Machine-learning estimates, not calculations

{"compound": "Ga2O3", "space_group": "C2/m", "system": "migration of interstitial Se, β-phase, charge +4", "method": "ML-r2SCAN", "migration barrier [eV]": 1.29}
{"compound": "β-Si3N4", "system": "Hf on Si's site next to Y on Si's site", "method": "estimated HSE06", "remark": "shallow levels aren't counted", "position of the 0/-1 level above the VBM [eV]": 1}
{"compound": "rutile TiO2", "system": "complex of Na substituting for Ti and a K atom at an interstitial site", "method": "ML-predicted HSE06", "complex binding energy with E_F at the host's own trapped hole's level [eV]": 0.31}
{"compound": "ZrSiO4", "space_group": "I41/amd", "system": "nearest-neighbor pair of a Ge atom occupying a Zr site and Ba in place of one Zr atom", "method": "estimated HSE06", "energy released by the reaction Ba_Zr(-1) + Ge_Zr(0) → Ba_Zr–Ge_Zr(-1) [eV]": 0.85}
{"compound": "cubic CaF2", "system": "As substituting for Ca next to Sb substituting for Ca", "method": "estimated HSE06", "energy lowering upon pairing, As_Ca(-3) + Sb_Ca(-3) → As_Ca–Sb_Ca(-6) [eV]": -0.33}
{"compound": "rutile SnO2", "space_group": "P42/mnm", "system": "single Co interstitial and one Br atom in place of a host O atom on neighbouring sites", "method": "ML-estimated HSE06", "remark": "shallow levels aren't counted", "location of ε(+3/+2) above the valence band edge [eV]": 1.65}
{"compound": "wurtzite AlN", "system": "cobalt interstitial beside substitutional iron on the aluminum sublattice", "method": "estimated HSE06", "binding energy with pair and constituents neutral [eV]": 2.47}
{"compound": "polar orthorhombic HfO2", "system": "Zr_Hf-Na_i complex", "method": "ML-predicted HSE06", "reaction energy gain for Zr_Hf(-1) + Na_i(+1) → Zr_Hf–Na_i(0) [eV]": 0.38}